Approximate values from a learned model for materials that may not exist:

| crystal | space group | method | onset of direct absorption at 1 per μm [eV] |
|---|---|---|---|
| PuMgLaO<sub>6</sub> | P312, No. 149 | ML-r²SCAN shifted to the HSE06 gap | 3.17 |